Output of a DFT surrogate (not first-principles results):

Calculations on a missing Ge atom (v_{Ge}) in Al₂GeS (I4̄2d, no. 122) (growth conditions giving the lowest defect formation energy) with ML-r2SCAN with HSE06 band edges (remark: further charges may be stable) yield a defect formation energy at mid-gap of 2.4 eV.